Machine-learning estimates for materials that may not exist:

Compound & Space group & Method & θ_Debye [K] \\
\hline
In3YN4 & I4/mmm, tetragonal & ML-DFT (r2SCAN) & 519 \\
CeNTe & Pnma, orthorhombic & ML-r2SCAN+rVV10 & 239 \\
MnCo4SnSe9 & F-43m & ML-r2SCAN+rVV10 & 287 \\
Si8Pd3Ag & R-3m, rhombohedral & ML-r2SCAN+rVV10 & 346 \\
FeSc2C2 & C2/m, monoclinic & ML-DFT (r2SCAN) & 585 \\
Zr3PN & Cmcm, orthorhombic & ML-DFT (r2SCAN) & 525 \\
Hf3VSi2Mo3 & R3m, rhombohedral & ML-DFT (r2SCAN) & 383 \\
Sn2Na6S7 & C2/c, monoclinic & ML-DFT (r2SCAN) & 237 \\
C4H6Br2O6 & P-1, triclinic & ML-r2SCAN+rVV10 & 253 \\
Ni2YGeSb & P4/nmm, tetragonal & ML-DFT (r2SCAN) & 308 \\
Al3InP3N9 & P-1 & ML-DFT (r2SCAN) & 756 \\
ZnMgGe2As4 & I-4, tetragonal & ML-DFT (r2SCAN) & 315 \\